Estimates from a network trained on simulations for materials that may not exist

| compound | space group | theory | result |
|---|---|---|---|
| calcium in nickel at 800 K | - | ML-r2SCAN | grain-boundary segregation free energy ΔG_seg -1.59 eV |
| SnGa2Ti(111) surface | Fm-3m | ML-r2SCAN | electron work function 4.29 eV |